{"compound": "glassy aluminum silicon scandium oxide (Al0.48Si0.41Sc0.11O1.705)", "method": "ML-hybrid DFT (HSE06)", "remark": "a learned potential made the glass", "estimated gap with tail states [eV]": 5.60}
{"compound": "Pt3RuCa2", "space_group": "C2/m", "method": "ML-DFT (r2SCAN)", "shear modulus [GPa]": 58}
{"compound": "Pt4NbMg3", "space_group": "P4/mmm", "method": "ML-DFT (r2SCAN)", "shear modulus [GPa]": 76}
{"compound": "two-layer SnH slab", "method": "ML-r2SCAN+rVV10", "remark": "this method failed a lab check", "work of separation [J/m²]": 0.279}